Estimates for ideal, clean interfaces

{"formula": "I4/m Zr5Te4(110) on I4/mmm K2HgO2(001)", "xc": "estimated r²SCAN+rVV10", "remark": "this method failed a lab check: work of separation", "work of separation per unit area [J/m2]": 0.32}
{"formula": "Pm-3m PdCu3(111) grown on Fm-3m Ir(111)", "xc": "estimated r²SCAN+rVV10", "work of separation per unit area [J/m2]": 4.55}